ML estimates for possibly hypothetical materials (not calculations).

We ran ML-r²SCAN+rVV10 on amorphous SiO₂-ZnO-TiO₂ (28 mol% ZnO and 18 mol% TiO₂, balance SiO₂) (remark: a learned potential made the glass) and found that its formation energy is -2.72 eV/atom.

We ran ML-r²SCAN+rVV10 on amorphous B₂₄H₅₂N₂₀O₄ (2.432 g/cm3) (remark: a learned potential made the glass) and found that its formation energy is -0.39 eV/atom.

When amorphous B94N6 oxide is calculated with ML-r²SCAN+rVV10 (remark: a learned potential made the glass), the formation energy is -2.52 eV/atom.

When amorphous Cu33Te30B23Si14 oxynitride with 50% N is calculated with ML-r²SCAN+rVV10 (remark: a learned potential made the glass), the formation energy is -1.05 eV/atom.

We ran ML-r²SCAN+rVV10 on amorphous Mg11Se66Te23 (remark: a learned potential made the glass) and found that its formation energy is -0.11 eV/atom.

When amorphous B49N51 at 2.188 g/cm³ is calculated with ML-r²SCAN+rVV10 (remark: a learned potential made the glass), the formation energy is -0.97 eV/atom.

When amorphous La14Te86 is calculated with ML-r²SCAN+rVV10 (remark: a learned potential made the glass), the formation energy is -0.27 eV/atom.

When amorphous Fe₄₂P₄₁Si₁₇ is calculated with ML-r²SCAN (remark: a learned potential made the glass), the formation energy is -0.15 eV/atom.

We ran ML-r²SCAN+rVV10 on amorphous C₀.₅₆Si₀.₃₄H₀.₁ (2.204 g/cm3) (remark: a learned potential made the glass) and found that its formation energy is 0.38 eV/atom.

When amorphous Ta₂O₅-ZrO₂-BaO-Y₂O₃ (27.7 mol% ZrO₂, 26.3 mol% BaO and 9.5 mol% Y₂O₃, balance Ta₂O₅) is calculated with ML-r²SCAN+rVV10 (remark: a learned potential made the glass), the formation energy is -3.36 eV/atom.

We ran ML-r²SCAN+rVV10 on amorphous Nb₂O₅/Al₂O₃-doped HfO₂ (17.2 mol% Nb₂O₅ and 1.2 mol% Al₂O₃) (remark: a learned potential made the glass) and found that its formation energy is -3.45 eV/atom.

We ran ML-r²SCAN+rVV10 on amorphous Al₀.₈₆Ta₀.₁₄O₁.₆₄ (remark: a learned potential made the glass) and found that its formation energy is -3.19 eV/atom.